Estimates, from a fitted model

For each compound: ML-estimated volume per atom [Å³]; ML-estimated shear modulus G [GPa]; ML-estimated Debye θ [K]; ML-estimated formation energy [eV per atom]
Cl₂Sn₃W₃O₁₆ = 16.08 26.5 277 -1.81
Mo0.08Ge0.92S2 = 24.6 13.9 238 -0.45
K0.92Cs0.08LuS2 = 25.1 31.3 280 -2.12
MgFe₄CoO₈ (Fd3̄m) = 10.59 64 566 -1.88
Bi₄ClO₈V = 16.09 27.5 237 -1.58
Nd₂S₂O = 21.0 39.8 297 -2.96
Cs2BaIn2P4O15 = 15.58 31.3 344 -2.60
Ba0.96Ca0.04ZrO3 = 14.70 99 538 -3.69
KBC₄NCl₉ = 22.8 4.05 166 -0.59
Tm₅Ni₁₉B₆ = 11.96 81 396 -0.50
Na₂TeW₃O₁₂ = 13.35 27.2 284 -2.04
Ba₄Bi₆S₁₃ = 27.7 21.3 199 -1.07
PbS0.98O0.02 = 26.0 29.7 188 -0.51
Rh₂Tl₃ = 20.0 36.8 193 -0.09
Fe₂Al₄Ge₅O₁₈ = 13.53 40.5 474 -2.40
K₂SnHgCl₈ = 29.0 6.0 144 -1.44